Estimates, from a fitted model

For each compound: ML-estimated refraction index; ML-estimated bulk modulus [GPa]; ML-estimated enthalpy of formation [eV/atom]; ML-estimated energy gap [eV]; ML-estimated modulus of elasticity [GPa]
RbBeF3 [Pm-3m] is 1.38, 31.6, -3.40, 10.75, 46.5
As0.08P0.92 is 3.33, 26.3, -0.04, 0.46, 52
Cu(PH3)2Br2 is 1.91, 15.7, -0.26, 3.12, 19.5
SrNaP3H3Cl3O6 is 1.59, 23.5, -1.90, 6.48, 31.6
PbI1.96Hg0.04 is 2.88, 15.3, -0.59, 2.45, 18.5
Ba3Fe2(OH)12 is 1.75, 43.6, -1.62, 2.90, 53
LiCa7VSi3O16 is 1.74, 96, -3.24, 4.11, 118
SrCuGeO4 is 1.83, 86, -2.11, 2.65, 105
TlDyS2 is 2.70, 48.9, -1.66, 2.01, 68
Ag2O7PbV2 is 2.32, 66, -1.66, 2.28, 56
Sn0.97Sc0.04Fe0.01Ga0.0392Mn0.9408B2O6 is 1.83, 154, -2.37, 3.40, 178
Rb3AsSe4 is 2.04, 15.4, -0.96, 2.05, 15.1
Na2Y2ZnCBr6 is 1.91, 25.1, -1.61, 2.46, 31.1
Sr6PdTeO11 is 2.02, 111, -2.51, 2.03, 145
Cs2Ca2Cr3O12 is 1.81, 28.3, -2.29, 2.47, 39.6
Rb0.5K0.5I is 1.66, 11.4, -1.70, 5.71, 13.7